Machine-learning estimates, not calculations

Hf0.5Zr0.5O2 in hafnia's polar orthorhombic form, with Hf and Zr in alternate (001) planes, nearest-neighbor pair of a Re atom occupying a Zr site and Na replacing a Hf atom by ML-predicted HSE06 (remark: shallow levels aren't counted) -> transition level above valence band (-3/-4) 5.01 eV
α-quartz GeO2 (P3121), silver replacing a germanium atom next to a Ti_Ge substitution by ML-estimated HSE06 -> binding energy (attraction positive) for Ag_Ge(0) + Ti_Ge(0) → Ag_Ge–Ti_Ge(0) 0.59 eV
wurtzite AlN, nearest-neighbor pair of zirconium in place of one aluminum atom and a Lu_Al substitution by ML-predicted HSE06 -> neutral-state association energy 0.32 eV
HfO2 (Pca21), Ta on Hf's site next to interstitial Be by ML-HSE06 (remark: shallow levels aren't counted) -> ε(-1/-2) above the valence band maximum 5.13 eV
monoclinic ZrO2, nearest-neighbour configuration of C on the Zr sublattice and Cd on the Zr sublattice by ML-estimated HSE06 (remark: shallow levels aren't counted) -> thermodynamic +2/+1 level above the valence band 0.41 eV
silicon, C atom at an interstitial site next to a Fe_i interstitial by ML-estimated HSE06 -> neutral complex dissociation energy 1.5 eV
h-BN (P63/mmc), Mo on the B site paired with an extra, interstitial Co atom by estimated HSE06 -> binding energy (positive if they attract) (between neutral defects) 2.51 eV
BeO (P63mc), F hopping via vacancies, wurtzite, on O's site, paired with a vacancy of O, charge +3 by estimated HSE06 -> rate-limiting migration barrier 1.99 eV
4H-SiC, interstitial Cl next to interstitial N by ML-predicted HSE06 (remark: shallow levels aren't counted) -> CBM-referenced depth of ε(+1/0) 2.15 eV
beta-Si3N4 (P63/m), Cd on Si's site next to Si on N's site by estimated HSE06 -> fixed-charge binding energy for Cd_Si(+1) + Si_N(+2) → Cd_Si–Si_N(+3) 6.91 eV
wurtzite ZnO (P63mc), Cl on O's site next to Sb on Zn's site by ML-HSE06 -> binding energy associated with Cl_O(+1) + Sb_Zn(+1) + e⁻ → Cl_O–Sb_Zn(+1) -0.59 eV
CuAu-I ordered InGaAs2, Ti on In's site next to interstitial F, an ordered alloy by ML-HSE06 -> neutral-state association energy 1.1 eV
α-Al2O3, In substituting for Al paired with Si on the Al site by estimated HSE06 (remark: shallow levels aren't counted) -> position of the +1/-1 level above the VBM 6.77 eV
C (Fd-3m), Al_C-Pt_C pair by estimated HSE06 (remark: shallow levels aren't counted) -> ε(+1/0) above the valence band maximum 2.09 eV
crystalline InGaZnO4, with Ga and Zn ordered in rows, Sr on Zn's site next to a vacancy of Ga by ML-HSE06 -> complex binding energy, Sr_Zn(+1) + v_Ga(0) → Sr_Zn–v_Ga(+1) 1.7 eV
beta-Ga2O3, In substituting for Ga next to Se at a site normally held by O by ML-HSE06 (remark: shallow levels aren't counted) -> transition level above valence band (+4/+2) 0.66 eV
anatase (TiO2), first-neighbour pair formed by the Be_Ti substitutional defect and Re substituting for Ti by estimated HSE06 (remark: shallow levels aren't counted) -> +1/0 level relative to the VBM 2.95 eV
germanium, first-neighbour pair formed by the Ga_Ge substitutional defect and Se substituting for Ge by ML-predicted HSE06 -> neutral-state association energy 1.69 eV
zircon, ZrSiO4, complex of a Cu atom occupying a Si site and Sr at a Si site by ML-HSE06 -> binding energy (positive if they attract) (Cu_Si(-3) + Sr_Si(-2) → Cu_Si–Sr_Si(-5)) -1.49 eV
hexagonal La2O3, Ti at a La site paired with a Zr atom occupying a La site by ML-HSE06 -> binding energy at E_F = mid-gap 0.28 eV
sphalerite ZnSe, nearest-neighbour configuration of F at an interstitial site and a single Y atom replacing Zn by surrogate HSE06 -> pair binding energy (Y_Zn(+1) + F_i(-1) → Y_Zn–F_i(0)) 0.76 eV
sinoite (Si2N2O), Sb at a Si site beside an As atom occupying a Si site by estimated HSE06 -> neutral-state association energy 2.27 eV
zinc-blende SiGe (F-43m), interstitial Cu and an interstitial Cu atom side by side, an ordered alloy by estimated HSE06 (remark: shallow levels aren't counted) -> E(+2/0) − E_VBM 0.51 eV
GaN, interstitial P with charge +5, wurtzite by ML-predicted r2SCAN -> migration barrier 2.36 eV
rhombohedral LaAlO3, substitutional Sn on the Al site directly beside a single Ga atom replacing Al by ML-HSE06 (remark: shallow levels aren't counted) -> ε(+2/+1) above the valence band maximum 0.03 eV
alpha-SnO (P4/nmm), Cd_Sn-Cl_i complex by ML-estimated HSE06 (remark: shallow levels aren't counted) -> location of ε(+1/-1) above the valence band edge 0.19 eV
fcc Cu, Te on the Cu site paired with a Cu vacancy by estimated r2SCAN -> energy barrier for diffusion (excluding formation) 0.83 eV
bixbyite In2O3, B interstitial with charge -1 by surrogate r2SCAN -> activation energy for migration 1.92 eV
zinc-blende InP, H_i interstitial beside a Fe_In substitution by ML-HSE06 -> defect-pair binding energy for Fe_In(-1) + H_i(+1) → Fe_In–H_i(0) 1.02 eV
AlAs (F-43m), Se migration by the vacancy mechanism, zinc-blende, on As's site, paired with a vacancy of As, charge +2 by ML-predicted HSE06 -> migration barrier 2.6 eV
tungstenite (WS2) (P63/mmc), Fe occupying one W site immediately neighbouring the N_S substitutional defect by ML-estimated HSE06 -> binding energy at E_F = the valence band's top 0.1 eV
ZnS (F-43m), Li migration by the interstitial mechanism, zinc-blende, charge +1 by estimated r2SCAN -> migration barrier 0.59 eV